Machine-learning estimates, not calculations

At the ML-r2SCAN+rVV10 level, V5Si3 (100) with a TiSi2 (111) (Fddd) overlayer shows a work of separation of 4.34 J/m².